Output of a DFT surrogate for real and hypothetical materials (not simulated directly):

crystal  space group  case  theory  remark  result
GaAs$_{1-x}$Sb$_{x}$ (x = 0.4375)/In$_{x}$Al$_{1-x}$As (x = 0.25) heterojunction (substrate: GaAs(001))  -  -  ML-HSE06 + SOC  this method failed a lab check  valence band lineup (GaAs$_{0.5625}$Sb$_{0.4375}$ measured from In$_{0.25}$Al$_{0.75}$As) 0.93 eV
C4H32Pt2O20P4Zn  P-1  -  ML-r²SCAN+rVV10  -  hole effective mass m$_{p}$* 15.5 m₀
beryllium silicon nitride  P$\bar{4}$2c  -  ML-DFT-r2SCAN  -  average linear thermal expansion coefficient at 300 K 3.3 ×10⁻⁶ K⁻¹
rubidium hydroxide  P2$_{1}$/m  -  ML-DFT-HSE06  -  predicted band-gap energy 5.18 eV
Cs$_{2}$CaSnBr$_{6}$  P2$_{1}$/c  -  ML-r²SCAN+rVV10  -  electron band mass 0.77 m₀
tetragonal Ta$_{5}$Si$_{3}$(110) on a zinc-blende BeTe(111)B substrate, coincidence cell 2  -  -  ML-r²SCAN+rVV10  this method failed a lab check  interface separation energy 2.34 J m-2
(120)-oriented La$_{13}$Ta$_{2}$Ir$_{2}$Pt$_{6}$ surface  Pmn2$_{1}$  -  ML-DFT-r2SCAN  -  γ$_{surf}$ 0.90 J m-2
film of Cd(0001) on tungsten carbide-type MoC(10$\bar{1}$1)  -  -  ML-r²SCAN+rVV10  this method failed a lab check  work of interfacial separation per unit area 1.95 J m-2
single-layer antimonene/AuAl$_{2}$(111)  -  -  ML-r²SCAN+rVV10 with HSE06 band edges  this method failed a lab check  n-type Schottky barrier 0.73 eV
LiGa$_{3}$As$_{2}$Se$_{2}$  P$\bar{4}$m2  Au$_{As}$  ML-DFT-HSE06  further charges may be stable  (+1/0) donor level above the valence band 0.24 eV
SbAsSe$_{4}$  Immm  -  ML-DFT-HSE06  -  predicted band-gap energy 0.00 eV
single-layer BiOBr/PdBi$_{2}$  -  -  ML-r²SCAN+rVV10 with HSE06 band edges  this method failed a lab check  n-type Schottky barrier -0.44 eV